# Predictions of a model fitted to DFT for known or invented materials (not simulated directly)

Calculations on a film of Fm-3m niobium nitride (100) on Cmcm titanium disilicide (010) with ML-r2SCAN+rVV10 (remark: this method failed a lab check) yield a work of separation per unit area of 2.51 J m-2. Calculations on a film of Pm-3m lanthanum aluminate (100) on Fm-3m gold(100), coincidence cell 3 with ML-r2SCAN+rVV10 (remark: this method failed a lab check) yield a work of separation per unit area of 1.20 J m-2. With ML-r2SCAN+rVV10, we obtain for a film of R-3m NaTlO2(10-14) on R-3m AgScO2(01-12) (remark: this method failed a lab check) a work of separation per unit area of 0.98 J m-2. With ML-r2SCAN+rVV10, we obtain for a film of Pm-3m NbRh3(100) on I4/mcm strontium disulfide (112) (remark: this method failed a lab check) a work of separation per unit area of 2.70 J m-2. Calculations on a film of R-3c gallium oxide (01-12) on P6_3/mmc ruthenium(0001) with ML-r2SCAN+rVV10 (remark: this method failed a lab check) yield a work of separation per unit area of 2.37 J m-2. Calculations on a film of P-4m2 Si3Ge(210) [diamond structure (310)] on I4/mmm Ca4Bi2O(001) with ML-r2SCAN+rVV10 (remark: this method failed a lab check) yield a work of separation per unit area of 0.94 J m-2. Calculations on a film of Im-3m tantalum(110) on R32 nickel subsulfide (10-11), coincidence cell 3 with ML-r2SCAN+rVV10 (remark: this method failed a lab check) yield a work of separation per unit area of 3.59 J m-2. Calculations on a film of P6_3/mmc chromium aluminum carbide (0001) on P-3m1 thulium oxysulfide (01-11) with ML-r2SCAN+rVV10 (remark: this method failed a lab check) yield a work of separation per unit area of 1.82 J m-2. Calculations on a film of I-42d zinc tin phosphide (110) on P4_2/nmc zirconia(100) with ML-r2SCAN+rVV10 (remark: this method failed a lab check) yield a work of separation per unit area of 1.05 J m-2. With ML-r2SCAN+rVV10, we obtain for a film of Fm-3m argon(110) on Pa-3 palladium diarsenide (110) (remark: this method failed a lab check) a work of separation per unit area of 0.14 J m-2. Calculations on a film of Fm-3m platinum(110) on Fm-3m barium sulfide (100), coincidence cell 2 with ML-r2SCAN+rVV10 (remark: this method failed a lab check) yield a work of separation per unit area of 1.74 J m-2. With ML-r2SCAN+rVV10, we obtain for a film of Cmcm scandium digermanide (021) on P-4m2 CdZnTe2(001) [zincblende (100)] (remark: this method failed a lab check) a work of separation per unit area of 0.72 J m-2. With ML-r2SCAN+rVV10, we obtain for a film of Fm-3m germanium telluride (100) on Cmce cobalt digermanide (110) (remark: this method failed a lab check) a work of separation per unit area of 1.67 J m-2. Calculations on a film of I4_1md tantalum arsenide (001) on P-3m1 titanium disulfide (0001) with ML-r2SCAN+rVV10 (remark: this method failed a lab check) yield a work of separation per unit area of 2.79 J m-2. With ML-r2SCAN+rVV10, we obtain for a film of P4_132 Mo3Al2C(110) on F-43m indium phosphide (110) (remark: this method failed a lab check) a work of separation per unit area of 2.15 J m-2. Calculations on a film of F-43m YNiBi(110) on Fm-3m Co2FeAl(110) with ML-r2SCAN+rVV10 (remark: this method failed a lab check) yield a work of separation per unit area of 2.93 J m-2. Calculations on a film of R-3c LaCuO3(01-12) on Pnma phosphorus pentoxide (100) with ML-r2SCAN+rVV10 (remark: this method failed a lab check) yield a work of separation per unit area of 0.61 J m-2. With ML-r2SCAN+rVV10, we obtain for a film of P-62m Pt2Ge(10-10) on Pmn2_1 Cu2CdSiSe4(010) (remark: this method failed a lab check) a work of separation per unit area of 1.05 J m-2. With ML-r2SCAN+rVV10, we obtain for a film of P4/nmm AgLaOS(001) on F-43m indium phosphide (110) (remark: this method failed a lab check) a work of separation per unit area of 1.10 J m-2. Calculations on a film of P4_2/ncm gold(I) iodide (001) on Fm-3m lead selenide (100) with ML-r2SCAN+rVV10 (remark: this method failed a lab check) yield a work of separation per unit area of 0.27 J m-2. With ML-r2SCAN+rVV10, we obtain for a film of P4/nmm NaMgAs(001) on Cmce Ba5Sb4(201), coincidence cell 2 (remark: this method failed a lab check) a work of separation per unit area of 0.53 J m-2. Calculations on a film of Pca2_1 Bi2MoO6(100) on I-42d silver gallium telluride (101) with ML-r2SCAN+rVV10 (remark: this method failed a lab check) yield a work of separation per unit area of 0.48 J m-2. With ML-r2SCAN+rVV10, we obtain for a film of Fm-3m lithium iodide (110) on P-3m1 Sb2Te(0001) (remark: this method failed a lab check) a work of separation per unit area of 0.29 J m-2. With ML-r2SCAN+rVV10, we obtain for P3121 GaPO4(0001) on Fm-3m InTe(100), fit 2 (remark: this method failed a lab check) a work of separation per unit area of 0.98 J m-2.